The following values are all machine-learning estimates of the named functional's results, rather than calculations or measurements. Some random noise has been added.

The surrogate HSE06 number for the trapping energy (energy released when the neutral cluster binds one more neutral interstitial) of an interstitial W atom bound to a vacant site bordered by two In in substitutional positions in germanium is about 2.1 eV.
Checked the surrogate HSE06 binding energy (cost of moving the two defects far apart, all species neutral) for SiGe, ordered as zinc blende (the real alloy is random) with a single S interstitial sitting right next to the Hf-on-Ge substitution and got 2.2 eV.
The defect-pair binding energy (all species neutral, positive for attraction) that surrogate HSE06 assigns to SiGe, ordered as zinc blende (the real alloy is random) with an extra Mn atom between lattice sites sitting right next to Nb occupying one Ge site is 1.1 eV.
The table lists the surrogate HSE06 capture energy (drop in energy on adding one neutral interstitial to the neutral cluster) for one vanadium atom in an interstitial position trapped by a vacancy decorated with three Sb on adjacent substitutional sites in silicon as 1.97 eV.
In this work, the interstitial-to-cluster binding energy for interstitial O bound to a vacancy with four Mg on neighbouring lattice sites in germanium (remark: all defects neutral) at the surrogate HSE06 level is about 5.5 eV.
In the case of the Ni_i defect trapped by a vacancy decorated with three In on adjacent substitutional sites in germanium (remark: all defects neutral), the binding energy of the added interstitial from surrogate HSE06 is 1.26 eV.
Entry for a vacancy decorated with four N on adjacent substitutional sites in Ge (Fd-3m) with a single Pt interstitial attached: surrogate HSE06 trap binding energy (last interstitial only, all species neutral, positive if trapped) = 0.7 eV.
Within the surrogate HSE06 approximation, the neutral-pair binding energy (positive when the pair is more stable than its separate neutral parts) for Si with one Mn atom in an interstitial position sitting right next to an interstitial Co atom takes the value 1.49 eV.
